{"formula": "Nb4As2O", "sg": "I4/mmm", "case": "(001) surface", "xc": "ML-r2SCAN+rVV10", "E_surf [J m⁻²]": 1.18}
{"formula": "Be2 C1 La2 N3 Y6(100) surface", "sg": "Amm2, no. 38", "xc": "ML-DFT (r2SCAN)", "E_surf [J m⁻²]": 0.86}
{"formula": "Li2 S3 Ti1(001) surface", "sg": "C2/m, no. 12", "xc": "ML-r2SCAN+rVV10", "E_surf [J m⁻²]": 0.60}
{"formula": "Al5 P2(10-11) surface", "sg": "P6_3/mmc, no. 194", "xc": "ML-DFT (r2SCAN)", "E_surf [J m⁻²]": 0.76}
{"formula": "Ag1 Al1 Te3 Zn1(106) surface", "sg": "I-42d, no. 122", "xc": "ML-DFT (r2SCAN)", "E_surf [J m⁻²]": 0.34}
{"formula": "MgSeO3", "sg": "Pbca", "case": "(001) surface", "xc": "ML-DFT (r2SCAN)", "E_surf [J m⁻²]": 0.41}
{"formula": "Hf2 N5 Zr7(010) surface", "sg": "P2_1/c, no. 14", "xc": "ML-r2SCAN+rVV10", "E_surf [J m⁻²]": 2.40}
{"formula": "CaHg3Cd12Te16", "sg": "I-43m", "case": "(211) surface", "xc": "ML-DFT (r2SCAN)", "E_surf [J m⁻²]": 0.34}